The numbers that follow are not calculations or measurements: all are machine-learned estimates of what the specified method would give. Some random noise has been added.

Going by ML-estimated r2SCAN, the interface segregation energy (lowest-energy interface site minus semiconductor bulk site) for the Cu_i defect located at the Si(001)/Zr5Te4 (relaxed from COD 8101423) boundary (remark: an idealized interface) should be -2.4 eV.
If you need the segregation energy (energy change on moving the dopant from inside the semiconductor to its most stable interface site) for the Nb_i defect at an interface site in the RhGa/Si(111) stack (remark: an idealized interface), ML-estimated r2SCAN gives about -2.4 eV.
ML-estimated r2SCAN segregation energy per atom (most stable interface position minus a position inside the semiconductor) for a single Cr interstitial at the interface of Au on Si(111) (remark: an idealized interface): -0.93 eV.
We consider the C-on-Si substitution located at the Si(110)/V (bcc) boundary (remark: an idealized interface), for which the ML-estimated r2SCAN segregation energy per dopant atom is -1.84 eV.
The ML-estimated r2SCAN data give the segregation energy (dopant energy at the best interface site minus that inside the semiconductor) for Pt at an interstitial site at the junction of amorphous Sc0.6La0.4O1.5 and Si(001) (remark: an idealized interface; a learned potential made the glass) as 0.0 eV.
Modelling an extra Ta atom between lattice sites at the Hf5Si3 (Mn5Si3 type)/SiGe(110) interface (remark: an idealized interface) with ML-estimated r2SCAN, one finds that the segregation energy (negative when the best interface site is more stable than a site inside the semiconductor) is -1.7 eV.
Property: segregation energy per atom (most stable interface position minus a position inside the semiconductor); system: an extra Zr atom between lattice sites at the ScSi/SiGe(001) interface (remark: an idealized interface); ML-estimated r2SCAN value: about -2.02 eV.
The bulk-to-interface segregation energy obtained with ML-estimated r2SCAN for an interstitial Cl atom at the amorphous HfO1.22N0.52/SiGe(001) interface (remark: an idealized interface; a learned potential made the glass) is about -0.61 eV.
As for a single Te atom replacing Si at the boundary between Si(110) and a film of Zr3Cu4Si2 (remark: an idealized interface), the bulk-to-interface segregation energy with ML-estimated r2SCAN comes out at about -2.6 eV.
Method: ML-estimated r2SCAN; property: segregation energy per dopant atom; structure: a single Al interstitial at the junction of amorphous Al2Hf2O7 and Si(001) (remark: an idealized interface; a learned potential made the glass); value: -3.3 eV.
The bulk-to-interface transfer energy (dopant energy at the best interface site minus that in the semiconductor) obtained with ML-estimated r2SCAN for an interstitial W atom at an interface site in the Er5Si3/Si(111) stack (remark: an idealized interface) is -2.07 eV.
ML-estimated r2SCAN segregation energy for the As-on-Si substitution at the interface of Si(001) with an overlayer of amorphous Al0.6Ti0.4O1.7 (remark: an idealized interface; a learned potential made the glass): about -0.52 eV.
Going by ML-estimated r2SCAN, the dopant segregation energy (positive if the dopant prefers the semiconductor interior to every interface site) for the Fe3Si/Si(111) heterointerface hosting substitutional N (remark: an idealized interface) should be -1.1 eV.
With the ML-estimated r2SCAN functional, the dopant segregation energy for interstitial Ru placed at the Os (hcp)-on-Si(111) interface (remark: an idealized interface) works out to -2.2 eV.
For the interface segregation energy for a single Na interstitial at the junction of Yb and Ge(110) (remark: an idealized interface), the ML-estimated r2SCAN value is -1.9 eV.
The short answer is that the ML-estimated r2SCAN segregation energy for Y2In (relaxed from COD 1539401) on Si(111) with an interstitial Cl atom at the interface (remark: an idealized interface) is about -4.7 eV.
The bulk-to-interface transfer energy (dopant energy at the best interface site minus that in the semiconductor) for one O atom in an interstitial position where Yb meets Si(111) (remark: an idealized interface), according to ML-estimated r2SCAN, is about -1.9 eV.
